crystal, symmetry, system, functional, ΔE for site exchange of a nearby atom pair [eV]
Sr5Nb4O15, "P-3m1, trigonal", "Sr_Nb–Nb_Sr double antisite, charge: 0", ML-r2SCAN, 3.4